These calculated values have been blurred a little, so none is exact.

Within approximate HSE06, the shift of the band offsets (Al0.25Ga0.75As less GaAs) for P in place of As at the interface of Al0.25Ga0.75As on GaAs(001) (1.56×10¹⁴ per cm²) comes to -0.02 eV.
If you need the shift of the band offsets (GaAs less Ge) for substitutional Si on the Ge site at the GaAs/Ge(110) interface (0.73×10¹⁴/cm²), approximate r2SCAN gives about -0.02 eV.
If approximate r2SCAN is used for Bi substituting for As at the AlAs/GaAs(001) heterointerface (0.78×10¹⁴/cm²), the resulting shift of the band offsets (AlAs less GaAs) is about 0.01 eV.
Approximate HSE06 predicts the shift of the band offsets (In0.25Ga0.75As less GaAs) for Sc in place of Ga or In at the interface of In0.25Ga0.75As on GaAs(001) (1.56×10¹⁴ per cm²) to be 0.00 eV.
Checked the approximate r2SCAN shift of the band offsets (Ge less Si0.25Ge0.75) for O as an interstitial at the interface of Ge on Si0.25Ge0.75(001) (0.79×10¹⁴ per cm²) (remark: the alloy is an ordered stand-in) and got about -0.01 eV.
Result for As substituting for N at the Al0.25Ga0.75N/GaN(0001) heterointerface (0.71×10¹⁴/cm²), approximate r2SCAN level, shift of the band offsets (Al0.25Ga0.75N less GaN): about -0.07 eV.
If approximate r2SCAN is used for lead occupying Ge or Si lattice sites at the interface of germanium on (110)-oriented silicon (1.59×10¹⁴/cm²), the resulting shift of the band offsets (Ge less Si) is about 0.01 eV.
According to approximate r2SCAN, the shift of the band offsets (GaAs less Ge) for substitutional S on the Ge site at the GaAs/Ge(110) interface (1.46×10¹⁴/cm²) (remark: another sort of site lies lower) equals 0.39 eV.
Modelling Sb_As or Sb_P at the In0.5Ga0.5As/InP(001) interface (1.43×10¹⁴/cm²) with approximate r2SCAN, one finds that the shift of the band offsets (In0.5Ga0.5As less InP) is 0.0 eV.
In this work, the shift of the band offsets (In0.25Ga0.75As less GaAs) for P substituting for As at the In0.25Ga0.75As/GaAs(001) heterointerface (1.56×10¹⁴/cm²) at the approximate HSE06 level is about 0.0 eV.
